# Approximate values from a learned model

Calculations on SrEuInGaSnP4 (space group C2) with ML-r²SCAN+rVV10 (remark: probably metallic, and in good metals electrons carry most of the heat) yield a theoretical minimum κL of 0.605 W/m·K.
With ML-r²SCAN with HSE06 band edges, we obtain for F on O's site in Ba3(PO4)2 (space group R-3m) (in the growth that favours it most) (remark: further charges may be stable) a defect formation energy at the valence band maximum (q = -1) of 6.91 eV.